Within ML-r²SCAN with HSE06 band edges, CaAg on top of Si(001), with Y segregation (remark: this method failed a lab check) is found to have an electron Schottky barrier of 0.2 eV. Within ML-r²SCAN with HSE06 band edges, ZrH on top of β-Ga2O3(100) (remark: this method failed a lab check) is found to have an electron Schottky barrier of 0.2 eV. PdSn4 on 6H-SiC(000-1) was studied in ML-r²SCAN with HSE06 band edges (remark: this method failed a lab check), where its electron Schottky barrier equals 2.2 eV. Ni2Si on top of AlGaN2(10-10) was studied in ML-r²SCAN with HSE06 band edges (remark: this method failed a lab check), where its electron Schottky barrier equals 1.8 eV. Mo8P5 on top of GaSb(110) was studied in ML-r²SCAN with HSE06 band edges (remark: this method failed a lab check), where its electron Schottky barrier equals 0.4 eV. PtCoO2 on top of CdTe(001) was studied in ML-r²SCAN with HSE06 band edges (remark: this method failed a lab check), where its electron Schottky barrier equals 0.7 eV. Within ML-r²SCAN with HSE06 band edges, Au2Ga on top of AlSb(001) (remark: this method failed a lab check) is found to have an electron Schottky barrier of 1.1 eV. Within ML-r²SCAN with HSE06 band edges, RuGa on top of Si(001), with Pt segregation (remark: this method failed a lab check) is found to have an electron Schottky barrier of 0.7 eV.